Approximate values: calculated results with some random noise added.

System: the complex formed by a La dopant on a Ca site and a La dopant on a Ca site in alpha-CaF2; functional: approximate r2SCAN; association energy (positive if bound) for (La_Ca-La_Ca)⁺ from La_Ca⁰ + La_Ca⁺: 0.64 eV.
Method: approximate PBE0; property: association energy (positive if bound) for (Ge_Al-V_O)⁺ from Ge_Al⁺ + V_O⁰; structure: the complex formed by the O vacancy and a Ge dopant on an Al site in corundum (Al2O3) (remark: Ge_Al–v_O can rearrange into a lower defect); value: 1.68 eV.
For the complex formed by the Zn vacancy and a Na dopant on a Zn site in ZnO (remark: the host may rearrange around Na_Zn–v_Zn(0); a level of Na_Zn may be missing), we find the approximate HSE06 association energy (positive if bound) for (Na_Zn-V_Zn)⁰ from Na_Zn⁻ + V_Zn⁺ to be about 1.75 eV.
For a system consisting of the complex formed by a Mg dopant on a Ga site and a Ca dopant on a Ga site in β-Ga2O3, the approximate HSE06 association energy (positive if bound) for (Ca_Ga-Mg_Ga)²⁻ from Ca_Ga⁻ + Mg_Ga⁻ is about -0.4 eV.
For the complex formed by a H interstitial and a Si dopant on a Ge site in alpha-quartz GeO2, the association energy (positive if bound) for (Si_Ge-H_i)⁺ from Si_Ge⁰ + H_i⁺ expected from approximate r2SCAN is 0.1 eV.
The value we adopt for the approximate HSE06 association energy (positive if bound) for EF at the CBM of the complex formed by a native Si interstitial and substitutional As in Si (remark: As_Si–Si_i(-1) has rearranged away from the named sites) is about 1.3 eV.
Approximate r2SCAN predicts the association energy (positive if bound) for (V_S-V_W)⁻ from V_S⁰ + V_W⁻ for a tungsten–sulfur divacancy in 2H-WS2 (P63/mmc) (remark: a lower state of v_S–v_W(-1) may be missing) to be 1.92 eV.
Applied to the complex formed by a N dopant on an O site and a Ge dopant on a La site in hexagonal La2O3, approximate r2SCAN gives the association energy (positive if bound) for (Ge_La-N_O)⁰ from Ge_La⁺ + N_O⁻ as 0.95 eV.
In the approximate HSE06 description of Be on C's site next to N on C's site in C (Fd-3m), the association energy (positive if bound) for (Be_C-N_C)⁻ from Be_C²⁻ + N_C⁺ is about 4.32 eV.
For the complex formed by a F dopant on an O site and an As dopant on a Si site in low quartz (SiO2), the association energy (positive if bound) for (As_Si-F_O)²⁺ from As_Si⁺ + F_O⁺ expected from approximate r2SCAN is -1.04 eV.
Property: association energy (positive if bound) for (C_Al-C_Al)⁶⁻ from C_Al³⁻ + C_Al³⁻; system: the complex formed by a C dopant on an Al site and a C dopant on an Al site in α-Al2O3 (remark: C_Al–C_Al(-6) may not be converged; the host may rearrange around C_Al(-3)); approximate r2SCAN value: 2.99 eV.
The approximate HSE06 number for the association energy (positive if bound) for EF at the VBM of interstitial H next to interstitial H in 2H-WSe2 (P63/mmc) is 0.05 eV.
